According to ML-r²SCAN, HoMn2Sn3Y3 [Fmm2] has an Im ε_inter at ħω = 1.25 eV of 21.7.
According to ML-r2SCAN+U+rVV10 shifted to the HSE06 gap, Be5O12Sn [C2/m] has a direct absorption onset at α = 10 μm⁻¹ of 6.17 eV.
At the ML-r²SCAN level, Ti4Co3N [Pm-3m] shows a light transmittance τv of a 10 nm layer of 20.1 %.
At the ML-r²SCAN level, Fe14Ni3Pt4Si3 [R3] shows a modulus of the electron spin polarization P(EF) of 50.9 %.
At the ML-r2SCAN+rVV10 level, ErGaZr2 [Cmcm] shows a crystal density of 7.57 g/cc.
According to ML-r2SCAN+rVV10, ordered Ga0.375Al0.625Sb [P-4] (at 300 kelvin) has a lattice component of thermal conductivity (κl) of 32.5 W/m-K.
At the ML-r²SCAN level, CoGeS7Tb3 [P63] shows a maximum thickness-mode electromechanical coupling coefficient k_t² of 13.81 %.
According to ML-r²SCAN, C2SiZr4 [P63/mmc] has a dip reflectance of 40.0 %.